Y2OSe2(1 0 1) surface [Pnma] (from the bulk band edges) was studied in ML-DFT (r2SCAN), where its IP equals 6.05 eV.
The (3 1 0) face of scandium silver carbide Sc3AgC [Pm-3m] was studied in ML-DFT (r2SCAN), where its surface energy equals 1.58 J/m².
Rb2Te·2H2O(1 1 0) surface [Cmmm] was studied in ML-r2SCAN+rVV10, where its IP equals 4.08 eV.
Within ML-r2SCAN+rVV10, tetragonal PbTiO3(100) covered by tetragonal ZnGa2Se4(100) (remark: this method failed a lab check) is found to have a work of interfacial separation of 0.27 J/m².
monolayer SnSe on HfTe2 was studied in ML-r2SCAN+rVV10, where its work per unit area to rigidly separate the interface equals 0.33 J/m².
Cd3AsTe2(1 0 1) surface [Cmc21] was studied in ML-r2SCAN+rVV10, where its surface energy equals 0.34 J/m².
Within ML-r2SCAN+rVV10, amorphous Ge–Te–S (23 at.% Ge, 10 at.% Te and 67 at.% S) (remark: a learned potential made the glass) is found to have a density of 2.91 g/cm³.
Within ML-DFT (r2SCAN), Au2AgZn4TiSc2 [C2] is found to have an enthalpy of formation of -0.41 eV/atom.
Au3Ru on top of HfO2 was studied in ML-DFT (r2SCAN) (remark: a learned potential made the glass; this method failed a lab check), where its gate electrode EWF equals 4.83 eV.
MoV3H4 [P63/mmc] was studied in ML-DFT (r2SCAN), where its predicted electronic band gap equals 0.00 eV.
Sc6Ir5V intermetallic [Immm] was studied in ML-DFT (r2SCAN), where its predicted electronic band gap equals 0.00 eV.
Mo4W2LiNa3Se8(0 0 1) surface [P-1] was studied in ML-r2SCAN+rVV10, where its surface energy equals 0.55 J/m².